Estimated by a model fitted to DFT

Q: What does estimated r2SCAN+rVV10 give for a MgPd(111)/Sb2Te3(0001) junction (remark: this method failed a lab check: work of separation)?
A: The interfacial work of separation is 1.55 J/m².

Q: What does estimated r2SCAN+rVV10 give for Im-3m W(111) on Pm-3m NdCd(110)?
A: The interfacial work of separation is 3.27 J/m².

Task: estimate the estimated r2SCAN+rVV10 result for Pm-3m TbHg(111) on Fm-3m Ca(111).
Answer: interfacial work of separation 1.57 J/m²

Q: What does estimated r2SCAN+rVV10 give for Fm-3m K2Se(111) on Cmce KO(111)?
A: The interfacial work of separation is 0.39 J/m².

Task: estimate the estimated r2SCAN+rVV10 result for Fm-3m VH2(110) on R-3c AlF3(01-12) (remark: this method failed a lab check: work of separation).
Answer: interfacial work of separation 0.87 J/m²

Task: estimate the estimated r2SCAN+rVV10 result for a hexagonal C(0001)/TiAl(101) junction.
Answer: interfacial work of separation 0.65 J/m²

Task: estimate the estimated r2SCAN+rVV10 result for P21/m ZrTe3(001) on P-3m1 HfTe2(0001).
Answer: interfacial work of separation 0.27 J/m²

Q: What does estimated r2SCAN+rVV10 give for Fm-3m Co2MnSi(110) on I4/mcm Ta2B(101)?
A: The interfacial work of separation is 4.44 J/m².